Approximate values: calculated results with some random noise added.

Within approximate r²SCAN, the transition level above valence band (-2/-3) for the v_W–Mo_W pair in 2H-WSe2 (P6_3/mmc, no. 194) comes to about 1.4 eV.
In approximate HSE06 + spin-orbit coupling, the shift of the electron barrier associated with As for Si in plane 1 (site 4, with 4 Ti and 3 Si as neighbours) at a contact of amorphous Ti0.50Si0.50 on Si, sample 1 is 0.1 eV.
What does approximate HSE06 give for the migration barrier (in all three dimensions) of Ti_i migration in BAs (F-43m, no. 216, zinc-blende, neutral, unpaired electrons: 2)? 2.8 eV.
If you need the metastable transition level below conduction band (-1/-2) for the Sn_Hf–Sn_Hf pair in monoclinic HfO2 (P2_1/c, no. 14), approximate HSE06 gives 1.55 eV.
The approximate HSE06 + spin-orbit coupling hole barrier from the first layer into the second for GaAs0.25Sb0.75/In0.9375Ga0.0625P0.3125Sb0.6875 on GaSb(001) is about 0.1 eV.
When P4/nmm CuMnAs(110) on I4/mmm WSi2(101) is treated with approximate r2SCAN+rVV10, the work of separation is 1.9 J/m².
In the approximate r²SCAN description of Ta in Ir at 650 K, the segregation energy at the deepest site is -0.4 eV.
The approximate HSE06 binding energy (positive if they attract) (between neutral defects) for the Si_Ga–Ge_Ga pair in GaN is -0.27 eV.
Method: approximate r²SCAN; property: free energy of segregation to grain boundaries; structure: Mn in the Co matrix (T = 400 K); value: about -0.41 eV.
For MgCl2 on HfSe2 (remark: this method failed a lab check: barrier for holes), we find the approximate r2SCAN+rVV10 with HSE06 band edges hole barrier from the lower sheet into the upper to be about 3.39 eV.
We report the approximate PBE0 binding energy (positive if they attract) (N_O(0) + F_i(-1) → N_O–F_i(-1)) for the F_i–N_O pair in bixbyite In2O3 (Ia-3, no. 206) (remark: N_O–F_i can rearrange into a lower defect; F_i can rearrange into a lower defect) as 0.1 eV.
According to approximate r²SCAN, the migration barrier (at least along [1 2 0]) for As migration by the vacancy mechanism in SiC (P63mc, 4H, on Si's site, paired with a vacancy of Si, charge +1) (remark: The program warned of excitonic_instability at the lowest form or on the highest hop, so an electronic state may not be the lowest; At the highest saddle the closed shell isn't the lowest electronic state; If the spin changes on the way, to 2 unpaired electrons, the barrier in r2SCAN could be as low as 5.51 eV) equals 6.1 eV.
Next is the O_N–C_Ga pair in GaN, where approximate r²SCAN puts the binding energy (positive if they attract) (C_Ga(+1) + O_N(+1) → C_Ga–O_N(+2)) at about 0.90 eV.
Result for CoAl(110) on Ta3N5(110) (pseudobrookite structure) (remark: this method failed its lab check), approximate r2SCAN+rVV10 level, work of separation: 2.16 J/m².
For diffusion of the F_O-v_O complex in ZrSiO4 (I4_1/amd, no. 141, zircon-type, +1 charge state) (remark: At the highest saddle the closed shell isn't the lowest electronic state), the migration barrier (in all three dimensions) at the approximate r²SCAN level of theory is 4.5 eV.
The binding energy (positive if they attract) (Ca_Al(0) + Sc_Al(0) → Ca_Al–Sc_Al(0)) that approximate HSE06 assigns to Ca on Al's site next to Sc on Al's site in wurtzite AlN (P63mc) is about 0.1 eV.
If approximate r²SCAN is used for the v_Ga–Mg_Ga pair in GaN (remark: Mg_Ga–v_Ga can rearrange into a lower defect), the resulting transition level above valence band (-2/-3) is about 1.91 eV.
At the approximate r²SCAN level, the transition level above valence band (0/-1) for the v_O–Hf_Si pair in α-quartz SiO2 (P3_221, no. 154) is 5.7 eV.
